Within ML-r²SCAN+U, Sr6MnO8 in Fm-3m (at 300 K) is found to have a median free path (heat carriers) of 52 nm.

Within ML-r2SCAN, Ac3Y4Al3Te7O20 in P-1 (at 300 K) is found to have a median free path (heat carriers) of 30 nm.